A fitted model's guesses for known or invented materials

Formula  Symmetry  Method  Elastic constant (C44) [GPa]
Pt<sub>2</sub>ZnSn<sub>4</sub>  R-3m, rhombohedral  ML-DFT (r2SCAN)  30
YSc(BO<sub>3</sub>)<sub>2</sub>  R-3, rhombohedral  ML-DFT (r2SCAN)  69